Machine-learning estimates, not calculations

P6₃mc GaN(0001)A with a P6̄m2 LiPd(0001) overlayer by ML-estimated r²SCAN+rVV10 (remark: this method failed a lab check: work of separation) => work of separation 3.5 J/m²
R3̄m Pt₃Te₄(0001) with a P6/mmm LaZn₅(101̄0) overlayer by ML-estimated r²SCAN+rVV10 => work of separation 1.44 J/m²
Pmmn TaNi₃(001) with a Pm3̄m ScPt₃(111) overlayer by ML-estimated r²SCAN+rVV10 => work of separation 4.22 J/m²
P3̄m1 Pr₂O₂Se(0001) with a R3̄m Pt₂Te₃(0001) overlayer by ML-estimated r²SCAN+rVV10 (remark: this method failed a lab check: work of separation) => work of separation 0.63 J/m²
Fm3̄m GeTe(100) with a Pm3̄m ScRh₃(110) overlayer by ML-estimated r²SCAN+rVV10 (remark: this method failed a lab check: work of separation) => work of separation 3.26 J/m²
P3̄m1 BaMg₂P₂(0001) with a Fm3̄m YH₂(111) overlayer by ML-estimated r²SCAN+rVV10 (remark: this method failed a lab check: work of separation) => work of separation 0.91 J/m²
Pm-3n Mo3Si(111) on Fm-3m Pt(110) by ML-estimated r²SCAN+rVV10 => work of separation 5.36 J/m²
Im3̄m Ta(111) with an I4/mcm CuAl₂(110) overlayer by ML-estimated r²SCAN+rVV10 => work of separation 4.62 J/m²
P3̄1m SrSb₂O₆(112̄0) with a P6₃/mmc K₃Bi(0001) overlayer by ML-estimated r²SCAN+rVV10 => work of separation 0.84 J/m²
Pm-3m TbHg(111) on C2/m NbAs2(10-1) by ML-estimated r²SCAN+rVV10 => work of separation 2.56 J/m²
Cu(001) on TiO2(110) (brookite structure) by ML-estimated r²SCAN+rVV10 (remark: this method failed a lab check: a work of adhesion's change between two substrates) => work of separation 0.92 J/m²
Fm3̄m Cu(111) with a Pm3̄m YbPd(111) overlayer by ML-estimated r²SCAN+rVV10 => work of separation 2.77 J/m²
Pnma NiGe(001) with a Fm3̄m Pd(100) overlayer by ML-estimated r²SCAN+rVV10 => work of separation 3.6 J/m²
Fm3̄m BaO(100) with a P6₃/mmc WS₂(0001) overlayer by ML-estimated r²SCAN+rVV10 => work of separation 0.43 J/m²
Pna2₁ BiInO₃(010) with a Fm3̄m Pd(111) overlayer by ML-estimated r²SCAN+rVV10 (remark: this method failed a lab check: work of separation) => work of separation 1.69 J/m²
R-3c AlF3(10-14) on C2/c SrGa4O7(001) by ML-estimated r²SCAN+rVV10 => work of separation 1.62 J/m²
I4/mmm SrO₂(001) with a C2/m In₂Si₂O₇(010) overlayer by ML-estimated r²SCAN+rVV10 => work of separation 0.84 J/m²
P4/mbm RbAlF₄(100) with a Pnma NiSi(011) overlayer by ML-estimated r²SCAN+rVV10 (remark: this method failed a lab check: work of separation) => work of separation 0.6 J/m²
Pna2₁ ZnCl₂(010) with a R3̄m KLaO₂(0001) overlayer by ML-estimated r²SCAN+rVV10 => work of separation 0.3 J/m²
P63/mmc Ti2AlC(0001) on Fm-3m Co2MnAl(100) by ML-estimated r²SCAN+rVV10 => work of separation 4.64 J/m²
P4/nmm LaOF(100) with a P6₃/mmc CaIn₂P₂(101̄0) overlayer by ML-estimated r²SCAN+rVV10 => work of separation 0.68 J/m²
P3̄m1 TiTe₂(0001) with a P6̄m2 ZrTe(101̄1) overlayer by ML-estimated r²SCAN+rVV10 => work of separation 1.33 J/m²
Fd3̄m C(100) with a Pa3̄ CuS₂(100) overlayer by ML-estimated r²SCAN+rVV10 (remark: this method failed a lab check: work of separation) => work of separation 2.74 J/m²
Cmcm V₂B₃(010) with a Fm3̄m Cu(110) overlayer by ML-estimated r²SCAN+rVV10 => work of separation 3.95 J/m²
Sr(001) on SrMoO4(001) (scheelite structure) by ML-estimated r²SCAN+rVV10 (remark: this method failed a lab check: a work of adhesion's change between two substrates) => work of separation 0.81 J/m²
Ce(111)/Ti-terminated TiB₂(0001) interface by ML-estimated r²SCAN+rVV10 (remark: this method has passed no lab check, and failed one on pairs that react) => work of separation 3.12 J/m²
P4̄3m Cu₃NbSe₄(110) with a P6/mmm YSi₂(101̄1) overlayer by ML-estimated r²SCAN+rVV10 (remark: this method failed a lab check: work of separation) => work of separation 0.92 J/m²
Fm3̄m Ag(110) with a Pm3̄m NiAl(110) overlayer by ML-estimated r²SCAN+rVV10 => work of separation 2.51 J/m²
Pb(111) on TiN(001) (rock salt structure) by ML-estimated r²SCAN+rVV10 (remark: this method has passed no lab check, and failed one on pairs that react) => work of separation 0.89 J/m²
Pm3̄m KHgF₃(100) with an I4/mmm Cs₂HgO₂(001) overlayer by ML-estimated r²SCAN+rVV10 => work of separation 1.25 J/m²
Pbam Y4C5(100) on P63/mmc Ti2GaC(0001) by ML-estimated r²SCAN+rVV10 => work of separation 2.22 J/m²
Fm3̄m AcH₂(111) with an I4/mcm Ta₅Si₃(211) overlayer by ML-estimated r²SCAN+rVV10 => work of separation 2.02 J/m²